# Output of a DFT surrogate for materials that may not exist (not first-principles results)

ML-r2SCAN+rVV10 predicts that Cu(001) on Pt2Si(100) (ThH2 structure) (remark: this method failed a lab check) has an interface separation energy of 3.22 J/m^2.

ML-r2SCAN+rVV10 predicts that the Pt₃Sn (111)/Ti-terminated Ti₅Si₃ (0001) (Mn5Si3 structure) interface (remark: this method failed a lab check) has an interface separation energy of 4.05 J/m^2.

ML-r2SCAN+rVV10 gives Ni(111) on YAlO3(001) (orthorhombic perovskite structure) (remark: this method failed a lab check) an interface separation energy of 1.63 J/m^2.

ML-r2SCAN+rVV10 gives the Cr (110)/IrO₂ (101) (rutile structure) interface (remark: this method failed a lab check) an interface separation energy of 4.45 J/m^2.

ML-r2SCAN+rVV10 predicts that the CoAl (110)/MgGa₂O₄ (001) (spinel structure) interface (remark: this method failed a lab check) has an interface separation energy of 0.93 J/m^2.

ML-r2SCAN+rVV10 predicts that the Ba (110)/Sr-terminated SrHfO₃ (101) (orthorhombic perovskite structure) interface (remark: this method failed a lab check) has an interface separation energy of 0.88 J/m^2.

ML-r2SCAN+rVV10 predicts that the Au (001)/Y₂SiO₅ (−111) (X2 oxyorthosilicate structure) interface (remark: this method failed a lab check) has an interface separation energy of 0.89 J/m^2.

ML-r2SCAN+rVV10 gives NiAl(110) on LaInO3(100) (orthorhombic perovskite structure) (remark: this method failed a lab check) an interface separation energy of 1.80 J/m^2.

ML-r2SCAN+rVV10 predicts that the CuZn (110)/NiSi₂ (110) (fluorite structure) interface (remark: this method failed a lab check) has an interface separation energy of 2.49 J/m^2.

ML-r2SCAN+rVV10 predicts that Rh(111) on Ti-ended Ti5Si3(10−11) (Mn5Si3 structure) (remark: this method failed a lab check) has an interface separation energy of 5.20 J/m^2.

ML-r2SCAN+rVV10 predicts that the TiAl (101)/K-terminated KMgF₃ (001) (cubic perovskite structure) interface (remark: this method failed a lab check) has an interface separation energy of 0.36 J/m^2.

ML-r2SCAN+rVV10 gives Cu(001) on KMgF3(110) (cubic perovskite structure) (remark: this method failed a lab check) an interface separation energy of 0.56 J/m^2.